Estimates only: a machine-learned model predicted what each named method would give, and no value below is a calculation or measurement. Some random noise has been added.

Result for the P_{O}–W_{i} complex in cubic indium oxide, ML-HSE06 hybrid DFT level, binding energy E_b for neutral defects (energy released on pairing): about 1.98 eV.
The predicted complex binding energy (energy released on pairing) for neutral defects for Pd on In's site next to interstitial Cu in CuAu-I ordered InGaAs2 (P-4m2, an ordered alloy), using ML-HSE06 hybrid DFT, is 0.8 eV.
According to ML-HSE06 hybrid DFT, the Eb for neutral pair from neutral constituents (> 0 is attractive) for a complex of barium on the scandium site and a missing oxygen atom in cubic O3Sc2 (Ia-3) equals 4.84 eV.
Applied to the rhenium-vacancy pair (Re_C–v_C) in cubic diamond (C), ML-HSE06 hybrid DFT gives the pair binding energy for neutral pair from neutral constituents (energy released on pairing) as 7.9 eV.
Within the ML-HSE06 hybrid DFT approximation, the defect-pair binding energy (all species neutral, positive for attraction) for a pair of adjacent defects in single-layer MoSe<sub>2</sub> comprising the Au_Mo substitutional defect and yttrium at a site normally held by Mo takes the value 0.83 eV.
For the (Ge_Ti + Cr_i) complex in rutile TiO2, we find the ML-HSE06 hybrid DFT pairing energy (neutral pair from neutral constituents, > 0 is attractive) to be 0.9 eV.
